Surrogate-model predictions

crystal, functional, remark, result
titanium disilicide (001) [Fddd] on a FeNi3(111) substrate, ML-r2SCAN+rVV10, -, work of interfacial separation 4.47 J m-2
scandium(0001)/zirconium monosilicide (111) (FeB structure) interface, ML-r2SCAN+rVV10, "this method has passed no lab check, and failed one on pairs that react", work of separation (WoS) 3.03 J m-2
thorium(100) on a MgAu(110) substrate, ML-r2SCAN+rVV10, -, work of interfacial separation 2.17 J m-2
palladium(001)/WC-terminated ditungsten carbide (110) (ζ-Fe2N structure) interface, ML-r2SCAN+rVV10, "this method has passed no lab check, and failed one on pairs that react", work of separation (WoS) 4.17 J m-2
hafnium(0001) on a BaPdS2(110) substrate, ML-r2SCAN+rVV10, this method failed a lab check: work of separation, work of interfacial separation 3.2 J m-2
sodium telluride (111) on a La2Pd2O5(100) substrate, ML-r2SCAN+rVV10, -, work of interfacial separation 0.64 J m-2
hafnium(0001) on an Y5Ge3(10-10) substrate, ML-r2SCAN+rVV10, -, work of interfacial separation 3.03 J m-2
MgAu(110) on a beryllium silicon nitride (100) substrate, ML-r2SCAN+rVV10, this method failed a lab check: work of separation, work of interfacial separation 2.44 J m-2
zinc(0001)/disilicon dinitride oxide (110) (sinoite structure) interface, ML-r2SCAN+rVV10, this method failed its lab check, work of separation (WoS) 1.21 J m-2
NdGa2(0001) on an α-W(110) substrate, ML-r2SCAN+rVV10, -, work of interfacial separation 3.64 J m-2
strontium selenide (100) on a zinc aluminate (100) substrate, ML-r2SCAN+rVV10, -, work of interfacial separation 1.2 J m-2
nickel(100) on a KSmS2(10-14) substrate, ML-r2SCAN+rVV10, this method failed a lab check: work of separation, work of interfacial separation 1.59 J m-2